Rough figures, taken from calculations and perturbed at random

monoclinic ZrO2 (P21/c), C on O's site next to N on O's site | approximate HSE06 hybrid DFT (remark: a level of C_O–N_O may be missing) | E<sub>b</sub> (isolated defects minus complex) for (C<sub>O</sub>–N<sub>O</sub>)[3−] from C<sub>O</sub>[2−] + N<sub>O</sub>[−]: -0.06 eV
wurtzite ZnO (P6<sub>3</sub>mc, #186), (Si<sub>Zn</sub> + Ag<sub>Zn</sub>) complex | approximate HSE06 hybrid DFT | E<sub>b</sub> (isolated defects minus complex) for neutral pair from neutral constituents: 2.41 eV
rutile GeO<sub>2</sub>, (Si<sub>Ge</sub> + Ga<sub>Ge</sub>) complex | approximate HSE06 hybrid DFT | E<sub>b</sub> (isolated defects minus complex) for Fermi level in the middle of the gap: 0.15 eV
corundum (Al<sub>2</sub>O<sub>3</sub>), (Zn<sub>Al</sub> + Mg<sub>Al</sub>) complex | approximate HSE06 hybrid DFT | E<sub>b</sub> (isolated defects minus complex) for (Mg<sub>Al</sub>–Zn<sub>Al</sub>)[+] from Mg<sub>Al</sub>[0] + Zn<sub>Al</sub>[+]: -0.16 eV
4H-SiC, (F<sub>C</sub> + B<sub>Si</sub>) complex | approximate HSE06 hybrid DFT | E<sub>b</sub> (isolated defects minus complex) for (B<sub>Si</sub>–F<sub>C</sub>)[2+] from B<sub>Si</sub>[−] + F<sub>C</sub>[3+]: 2.73 eV
2H-AlN, (N<sub>i</sub> + Sc<sub>Al</sub>) complex | approximate HSE06 hybrid DFT | E<sub>b</sub> (isolated defects minus complex) for (Sc<sub>Al</sub>–N<sub>i</sub>)[3−] from Sc<sub>Al</sub>[0] + N<sub>i</sub>[3−]: 0.82 eV
2H-MoS<sub>2</sub> (P6<sub>3</sub>/mmc, #194), (v<sub>Mo</sub> + O<sub>S</sub>) complex | approximate HSE06 hybrid DFT | E<sub>b</sub> (isolated defects minus complex) for (O<sub>S</sub>–v<sub>Mo</sub>)[2−] from O<sub>S</sub>[0] + v<sub>Mo</sub>[2−]: 0.17 eV
β-Ga<sub>2</sub>O<sub>3</sub> (C2/m, #12), (Zr<sub>Ga</sub> + N<sub>O</sub>) complex | approximate HSE06 hybrid DFT | E<sub>b</sub> (isolated defects minus complex) for neutral pair from neutral constituents: 1.57 eV